# A fitted model's guesses for real and hypothetical materials (not first-principles results)

compound; symmetry; theory; remark; result
thallium metaborate; P41, #76; ML-HSE06; -; estimated band gap 3.96 eV
a-Nb-La-Hf-O (cation ratio Nb:La:Hf = 44:33:23); -; ML-r²SCAN; a learned potential made the glass; static dielectric constant 22.1
C3As3Cl3; C2/c; ML-r²SCAN+rVV10; -; electron effective mass 0.83 electron masses
a-Ba0.9Sc0.1O1.05/GaN heterojunction; -; ML-r²SCAN with hybrid band edges; "a learned potential made the glass; this method failed a lab check"; electron barrier 0.85 eV